Properties predicted by machine learning for materials that may not exist.

We ran an ML model of a dielectric-dependent hybrid+SOC on the β-AlIn$_{0.5}$Ga$_{0.5}$O$_{3}$/β-AlGaO$_{3}$ heterojunction (substrate: β-Ga$_{2}$O$_{3}$(010)) (remark: this method failed a lab check) and found that its E$_{c}$(β-AlGaO$_{3}$) - E$_{c}$(β-AlIn$_{0.5}$Ga$_{0.5}$O$_{3}$) is 1.06 eV.
When the PbHf$_{0.75}$Ti$_{0.25}$O$_{3}$/KNbO$_{3}$ heterojunction (substrate: LaGa$_{0.25}$In$_{0.75}$O$_{3}$(001)) is calculated with an ML model of a dielectric-dependent hybrid+SOC (remark: this method failed a lab check), the E$_{c}$(KNbO$_{3}$) - E$_{c}$(PbHf$_{0.75}$Ti$_{0.25}$O$_{3}$) is -1.14 eV.
We ran an ML model of a dielectric-dependent hybrid+SOC on the Sr$_{0.5}$Pb$_{0.5}$Ti$_{0.25}$Ge$_{0.75}$O$_{3}$/CaZrO$_{3}$ heterojunction (substrate: PbHf$_{0.75}$Ti$_{0.25}$O$_{3}$(001)) (remark: this method failed a lab check) and found that its E$_{c}$(CaZrO$_{3}$) - E$_{c}$(Sr$_{0.5}$Pb$_{0.5}$Ti$_{0.25}$Ge$_{0.75}$O$_{3}$) is 2.08 eV.
We ran an ML model of a dielectric-dependent hybrid+SOC on the β-AlGaO$_{3}$/β-AlIn$_{0.25}$Ga$_{0.75}$O$_{3}$ heterojunction (substrate: β-Al$_{0.25}$Ga$_{1.75}$O$_{3}$(010)) (remark: this method failed a lab check) and found that its E$_{c}$(β-AlIn$_{0.25}$Ga$_{0.75}$O$_{3}$) - E$_{c}$(β-AlGaO$_{3}$) is -0.50 eV.
We ran an ML model of a dielectric-dependent hybrid+SOC on the Ba$_{0.5}$Ca$_{0.5}$SnO$_{3}$/LaScO$_{3}$ heterojunction (substrate: PbZrO$_{3}$(001)) (remark: this method failed a lab check) and found that its E$_{c}$(LaScO$_{3}$) - E$_{c}$(Ba$_{0.5}$Ca$_{0.5}$SnO$_{3}$) is 3.04 eV.
When the β-In$_{0.25}$Ga$_{1.75}$O$_{3}$/β-AlIn$_{0.5}$Ga$_{0.5}$O$_{3}$ heterojunction (substrate: β-Al$_{0.5}$In$_{0.25}$Ga$_{1.25}$O$_{3}$($\bar{2}$01)) is calculated with an ML model of a dielectric-dependent hybrid+SOC (remark: this method failed a lab check), the E$_{c}$(β-AlIn$_{0.5}$Ga$_{0.5}$O$_{3}$) - E$_{c}$(β-In$_{0.25}$Ga$_{1.75}$O$_{3}$) is 0.36 eV.
We ran an ML model of a dielectric-dependent hybrid+SOC on the CaSnO$_{3}$/La$_{0.5}$Bi$_{0.5}$GaO$_{3}$ heterojunction (substrate: KTa$_{0.5}$Nb$_{0.5}$O$_{3}$(001)) (remark: this method failed a lab check) and found that its E$_{c}$(La$_{0.5}$Bi$_{0.5}$GaO$_{3}$) - E$_{c}$(CaSnO$_{3}$) is 0.69 eV.
When the PbTiO$_{3}$/K$_{0.5}$Na$_{0.5}$NbO$_{3}$ heterojunction (substrate: Ba$_{0.5}$Pb$_{0.5}$TiO$_{3}$(001)) is calculated with an ML model of a dielectric-dependent hybrid+SOC (remark: this method failed a lab check), the E$_{c}$(K$_{0.5}$Na$_{0.5}$NbO$_{3}$) - E$_{c}$(PbTiO$_{3}$) is -0.40 eV.
When the β-ScGaO$_{3}$/β-Al$_{1.25}$In$_{0.5}$Ga$_{0.25}$O$_{3}$ heterojunction (substrate: β-AlIn$_{0.5}$Ga$_{0.5}$O$_{3}$(010)) is calculated with an ML model of a dielectric-dependent hybrid+SOC (remark: this method failed a lab check), the E$_{c}$(β-Al$_{1.25}$In$_{0.5}$Ga$_{0.25}$O$_{3}$) - E$_{c}$(β-ScGaO$_{3}$) is -0.71 eV.
We ran an ML model of a dielectric-dependent hybrid+SOC on the KTaO$_{3}$/Sr$_{0.5}$Pb$_{0.5}$HfO$_{3}$ heterojunction (substrate: SrTiO$_{3}$(001)) (remark: this method failed a lab check) and found that its E$_{c}$(Sr$_{0.5}$Pb$_{0.5}$HfO$_{3}$) - E$_{c}$(KTaO$_{3}$) is 1.18 eV.
We ran an ML model of a dielectric-dependent hybrid+SOC on PbTiO3/KNbO3 on KTaO3(001) (remark: this method failed a lab check) and found that its E$_{c}$(KNbO$_{3}$) - E$_{c}$(PbTiO$_{3}$) is -0.46 eV.
We ran an ML model of a dielectric-dependent hybrid+SOC on the Ba$_{0.5}$Pb$_{0.5}$Hf$_{0.75}$Sn$_{0.25}$O$_{3}$/LaInO$_{3}$ heterojunction (substrate: BaZrO$_{3}$(001)) (remark: this method failed a lab check) and found that its E$_{c}$(LaInO$_{3}$) - E$_{c}$(Ba$_{0.5}$Pb$_{0.5}$Hf$_{0.75}$Sn$_{0.25}$O$_{3}$) is -0.03 eV.
We ran an ML model of a dielectric-dependent hybrid+SOC on the β-Al$_{0.75}$Ga$_{1.25}$O$_{3}$/β-AlGaO$_{3}$ heterojunction (substrate: β-Al$_{0.5}$Ga$_{1.5}$O$_{3}$(010)) (remark: this method failed a lab check) and found that its E$_{c}$(β-AlGaO$_{3}$) - E$_{c}$(β-Al$_{0.75}$Ga$_{1.25}$O$_{3}$) is 0.32 eV.
We ran an ML model of a dielectric-dependent hybrid+SOC on β-In0.25Ga1.75O3/β-Al1.25Ga0.75O3 on β-Ga2O3(−201) (remark: this method failed a lab check) and found that its E$_{c}$(β-Al$_{1.25}$Ga$_{0.75}$O$_{3}$) - E$_{c}$(β-In$_{0.25}$Ga$_{1.75}$O$_{3}$) is 1.06 eV.
When the SrSn$_{0.25}$Ti$_{0.75}$O$_{3}$/PbTiO$_{3}$ heterojunction (substrate: KTa$_{0.5}$Nb$_{0.5}$O$_{3}$(001)) is calculated with an ML model of a dielectric-dependent hybrid+SOC (remark: this method failed a lab check), the E$_{c}$(PbTiO$_{3}$) - E$_{c}$(SrSn$_{0.25}$Ti$_{0.75}$O$_{3}$) is -0.18 eV.
When the Ba$_{0.5}$Sr$_{0.5}$Sn$_{0.25}$Ge$_{0.75}$O$_{3}$/YGa$_{0.25}$Lu$_{0.75}$O$_{3}$ heterojunction (substrate: YGa$_{0.25}$Lu$_{0.75}$O$_{3}$(001)) is calculated with an ML model of a dielectric-dependent hybrid+SOC (remark: this method failed a lab check), the E$_{c}$(YGa$_{0.25}$Lu$_{0.75}$O$_{3}$) - E$_{c}$(Ba$_{0.5}$Sr$_{0.5}$Sn$_{0.25}$Ge$_{0.75}$O$_{3}$) is 3.95 eV.